Calculated results with some random noise added

monoclinic HfO2, Nb_Hf-Sr_Hf complex by approximate HSE06 -> binding energy (attraction positive) for Nb_Hf(+1) + Sr_Hf(-2) → Nb_Hf–Sr_Hf(-1) 1.06 eV
wurtzite GaN, Li at a site normally held by Ga and one F atom in an interstitial position on neighbouring sites by approximate HSE06 (remark: Li_Ga–F_i can rearrange into a lower defect; F_i can rearrange into a lower defect) -> complex binding energy, Li_Ga(-2) + F_i(-1) → Li_Ga–F_i(-3) -0.93 eV
zinc-blende GaAs, nearest-neighbor pair of a gallium atom occupying an arsenic site and carbon at an arsenic site by approximate HSE06 -> E_B (neutral) 0.31 eV
beta-Ga2O3 in C2/m, Ca-on-Ga substitution next to Zr on the Ga sublattice by approximate HSE06 -> defect-pair binding energy for Ca_Ga(0) + Zr_Ga(+1) → Ca_Ga–Zr_Ga(+1) -0.02 eV
3C-SiC, O on C's site next to O on C's site by approximate HSE06 -> binding energy of the +2 complex 0.59 eV
diamond cubic Si, Ge at a site normally held by Si and a vacancy left by a missing Si atom side by side by approximate HSE06 (remark: the host may rearrange around Ge_Si–v_Si(-2); the host may rearrange around v_Si(-2)) -> defect-pair binding energy for Ge_Si(0) + v_Si(-2) → Ge_Si–v_Si(-2) 0.13 eV
zinc-blende GaSb, Be on Ga's site next to Zn on Ga's site by approximate HSE06 -> binding energy at E_F = the valence band's top -0.17 eV
hexagonal La2O3 in P-3m1, Al_La-N_O complex by approximate HSE06 (remark: the host may rearrange around Al_La–N_O(+7); Al_La–N_O(+7) may not be converged; the host may rearrange around N_O(+7); N_O(+7) may not be converged) -> binding energy (positive if they attract) (Fermi level at the host's own trapped hole's level) 1.09 eV
zinc-blende CdTe, As at a site normally held by Te adjacent to a single Ga atom replacing Cd by approximate HSE06 -> binding energy in the neutral charge state 1.93 eV
MgO in Fm-3m, N in place of one O atom paired with a H_i interstitial by approximate HSE06 -> binding energy of the neutral pair 6.33 eV
cuprite (Cu2O), interstitial H next to interstitial H by approximate HSE06 -> neutral binding energy 1.2 eV
alpha-quartz SiO2, Ga_Si-Li_i complex by approximate HSE06 (remark: Ga_Si–Li_i(-2) can rearrange into a lower defect; the host may rearrange around Ga_Si–Li_i(-2); some electrons of Ga_Si–Li_i(-2) may be the host's own; Ga_Si–Li_i can rearrange into a lower defect; the host may rearrange around Li_i(-1)) -> Fermi-level-dependent binding energy at the conduction band's bottom 0.27 eV